Estimates, from a fitted model

# ML-estimated static dielectric constant
O2SSr2TeZn2 11
CoO3Zr [R-3, #148] 17
EuNb2S6 21
BeFe3Se7Zn3 11
Ba5P2S15Ta2 12
O4SW 11
ClCs5O6 8
FeO7Si2Sr2 9
O2S3SnY2 [Pnma, #62] 16
I2NaO7Rb3 6.8
MnZnPb2O6 34
ClLiO3 5.7
CoFeO3 18
Ca3Fe4O11Ti 29
Sr4YbB3O10 [Cm] 11
CuN2OSr3 18
Li3AlB2C3 15
K0.97Li0.03RhO2 10
ErYO3 16
CoGd2MnS6 20
Ca5Sb3TaO15 19
KO5Te2 19
AlO3PSr3 13
HfO7PbSi2 20